Surrogate-model predictions

[ML-r2SCAN] SiC, Lu(i)(+3), 4H: activation energy for migration = 2.36 eV